Values estimated by a neural network for possibly hypothetical materials (not calculations).

According to ML-r²SCAN+D3, amorphous Se-Bi-As (34 at.% Bi and 20 at.% As, balance Se) (remark: a learned potential made the glass) has a per-atom formation energy of -0.26 eV atom⁻¹. According to ML-DFT (r2SCAN), amorphous SiLaON (29.6 at.% Si, 6.5 at.% La, 53.7 at.% O and 10.2 at.% N) (remark: a learned potential made the glass) has a per-atom formation energy of -2.71 eV atom⁻¹.